Estimated by a model fitted to DFT

At the ML-HSE level, the hydrogen–fluorine complex (Hᵢ–Fᵢ) in ordered Hf₀.₅Zr₀.₅O₂ [Pc] (an ordered alloy) (remark: shallow levels aren't counted) shows a charge-state transition level (0/2-) referenced to the VBM of 4.15 eV.
At the ML-r²SCAN level, Ru migration by the interstitial mechanism in ZnSe [F-43m] (zinc-blende, charge +2) shows a migration barrier of 1.13 eV.
According to ML-predicted r²SCAN, interstitial chlorine (Clᵢ) diffusion in anatase titanium dioxide (3+ charge state) has a migration barrier of 1.35 eV.
At the surrogate HSE level, the potassium–copper complex (Kᵢ–Cuᵢ) in α-quartz silica [P3₂21] (remark: shallow levels aren't counted) shows a charge-state transition level (3+/2+) referenced to the VBM of 0.94 eV.